Machine-learning estimates, not calculations

Crystal  Method  Remark  Work of separation [J/m²]
film of BaNbO3(100) on LiAlSi(110)  ML-predicted r2SCAN+rVV10  this method failed a lab check: work of separation  1.35
Pm-3m TmTl(110) on P42/mnm RuO2(100)  ML-predicted r2SCAN+rVV10  -  3.76
film of Re(10-10) on ZnF2(110)  ML-predicted r2SCAN+rVV10  this method failed a lab check: work of separation  1.19
film of Nb3B2(110) on BP(110)  ML-predicted r2SCAN+rVV10  this method failed a lab check: work of separation  4.19
film of BaPd(111) on Sr2NBr(10-11)  ML-predicted r2SCAN+rVV10  this method failed a lab check: work of separation  0.51
film of TaB(010) on NbRu(110)  ML-predicted r2SCAN+rVV10  -  5.74
film of YMg(110) on CuAu(101)  ML-predicted r2SCAN+rVV10  -  2.84
C2/m CuAl(11-2) on Fm-3m Ag(110)  ML-predicted r2SCAN+rVV10  -  2.19
Fm-3m Cu(111) on I4/m Ta4N5(001)  ML-predicted r2SCAN+rVV10  -  1.99
film of XeF2(101) on cubic PbTiO3(100)  ML-predicted r2SCAN+rVV10  -  0.79
film of monoclinic MoTe2(001) on InSiTe3(0001)  ML-predicted r2SCAN+rVV10  this method failed a lab check: work of separation  0.31
film of LaMg3(110) on Au(100)  ML-predicted r2SCAN+rVV10  -  3.1